# Output of a DFT surrogate for materials that may not exist

We ran ML-r2SCAN and r2SCAN+rVV10 on MgHg4Te5 [I-4m2] and found that its static relative permittivity is 19.

We ran ML-r2SCAN and r2SCAN+rVV10 on CdSiSb2 [I-42d] and found that its optical permittivity ε_opt is 15.

When ZrTi2O6 [Pnma, no. 62] is calculated with ML-r2SCAN+U and HSE06, the static relative permittivity is 43.

When VMnSi4 [P6422, no. 181] (for T = 300 K) is calculated with ML-r²SCAN, the lattice thermal conductivity κ_pure of isotopically pure material is 19 W m⁻¹ K⁻¹.

When the a-SiO2/a-HfO2 interface with Na–B oxide interlayer (cation ratio 75:25) is calculated with ML-r²SCAN (remark: a learned potential made the glass; this method failed a lab check; the HfO2 is largely crystalline), the ΔVT is -1.37 V.

When a-(TeO2)0.699(Sc2O3)0.227(TiO2)0.074 is calculated with ML-HSE06 (remark: a learned potential made the glass), the predicted Eg (with band tails) is 3.7 eV.

When Ta(110) on top of orthorhombic perovskite-structured YAlO3(001) is calculated with ML-r2SCAN+rVV10 (remark: this method failed a lab check), the work of separation is 2.2 J/m2.

When Ru(10-10) deposited on rhombohedral MoS2(0001) is calculated with ML-r2SCAN+rVV10 with HSE06 band edges (remark: this method failed a lab check), the Ec − EF at the interface is 0.6 eV.

We ran ML-r2SCAN+rVV10 on a-Ta50Ge29As21 (remark: a learned potential made the glass) and found that its Young's modulus is 123 GPa.

We ran ML-r2SCAN+rVV10 with HSE06 band edges on Cr(110) on top of zircon-structured YVO4(110) and found that its Ec − EF at the interface is 0.4 eV.

When a (116) slab of TiZn2 [I41/amd, no. 141] is calculated with ML-RPBE, the H adsorption energy (RPBE) is -0.6 eV.

We ran ML-r²SCAN on a (001) slab of HfBeP2Os2 [P-1, no. 2] and found that its work function φ is 4.5 eV.

When 1L-SnSe/graphite is calculated with ML-r2SCAN+rVV10 with HSE06 band edges (remark: this method failed a lab check), the Ec − EF at the interface is 1.3 eV.

We ran ML-r²SCAN on Na9Mg3(PO4)4F3 [P63, no. 173] and found that its electron effective mass is 0.5 m0.

We ran ML-HSE06 on a (100) slab of barium calcium tungstate (Ba2CaWO6) [I4/m, no. 87] (from the bulk band edges) and found that its ionization energy is 6.8 eV.

We ran ML-r2SCAN+rVV10 with HSE06 band edges on Bi(0001) deposited on RbErO2(0001) (remark: this method failed a lab check; 4f levels left out) and found that its Ec − EF at the interface is 4.4 eV.

We ran ML-r²SCAN on Sc12Tc6Pb [R-3, no. 148] and found that its shear modulus μ is 30 GPa.

We ran ML-r²SCAN on Na2TiO3 [C2/c] and found that its K0 is 75 GPa.

We ran ML-r2SCAN+rVV10 on a Cu2O(111)/GaSe(0001) [P63/mmc] stack, lattice match 2 (remark: this method failed a lab check) and found that its work of separation is 0.5 J/m2.

We ran an ML model of a dielectric-dependent hybrid + spin-orbit coupling on the β-Ga2O3–β-Ga0.75Al1.25O3 heterointerface, (−201) orientation, at the in-plane lattice constant of β-Al2O3 (remark: this method failed a lab check) and found that its valence band offset Ev(β-Ga2O3) − Ev(β-Al1.25Ga0.75O3) is 0.3 eV.

When a KTaO3(110)/AgAlSe2(110) junction is calculated with ML-r2SCAN+rVV10 with HSE06 band edges, the valence band offset Ev(KTaO3) − Ev(AgAlSe2) is -2.7 eV.

When C2F6 [Pnma] is calculated with ML-r2SCAN+rVV10, the formation energy per atom is -1.8 eV atom⁻¹.

When a Mo2B(211)/Ba3As2O8(0001) stack, lattice match 2 is calculated with ML-r2SCAN+rVV10 (remark: this method failed a lab check), the work of separation is 0.7 J/m2.

We ran ML-r²SCAN on Ti7MnRu4C24N24 [P-3, no. 147] and found that its electron effective mass is 4 m0.